YCu3O4 (Pm-3n), (221) surface; ML-DFT-r2SCAN; adsorption energy E_ads of H at the r2SCAN level: -1.28 eV
K₂OsCdH₆(01-12) surface (P-3m1, #164); ML-DFT-r2SCAN; ionization energy: 3.67 eV
YAgGa (P-62m, #189); ML-DFT-r2SCAN; shear modulus μ: 44.0 GPa
SnWO₄ (I4₁/amd, #141); ML-DFT-r2SCAN; predicted energy gap: 3.04 eV
InGaAs (37.5% In)/In₀.₂₅Al₀.₆₈₇₅Ga₀.₀₆₂₅As heterojunction grown on Al₀.₆₈₇₅Ga₀.₃₁₂₅As(001); ML-HSE06 + spin-orbit coupling (remark: this method failed a lab check); ΔEv (In₀.₃₇₅Ga₀.₆₂₅As relative to In₀.₂₅Al₀.₆₈₇₅Ga₀.₀₆₂₅As): 0.43 eV
BaTiO₃/Ca₀.₅Pb₀.₅SnO₃ heterojunction grown on CaHf₀.₂₅Sn₀.₇₅O₃(001); an ML model of a dielectric-dependent hybrid + spin-orbit coupling (remark: this method failed a lab check); ΔEv (BaTiO₃ relative to Ca₀.₅Pb₀.₅SnO₃): -0.55 eV
Li₄ZnO₄ (Cmcm, #63), O vacancy defect; ML-DFT-HSE06 (remark: further charges may be stable); (+1/0) charge transition level above the VBM: 0.70 eV
C₁₀H₁₀Cl₄MnN₂ (C2/c, #15); ML-DFT-HSE06; predicted energy gap: 3.26 eV
FeAlO(110) surface (P4/nmm, #129); ML-DFT-r2SCAN; vacuum work function: 3.80 eV
LiBr(100) [Fm-3m]/GdNbO₄(010) [C2/c] stack; ML-r2SCAN+rVV10 with HSE06 band edges (remark: 4f levels left out); ΔEv (LiBr relative to GdNbO₄): 1.42 eV
bilayer InS; ML-r2SCAN+rVV10 (remark: this method failed a lab check); work of separation W_sep: 0.244 J/m²
Sr₃Co₃Pd₄ (Cmcm, #63); ML-DFT-r2SCAN; bare plasma frequency ωpl: 2.30 eV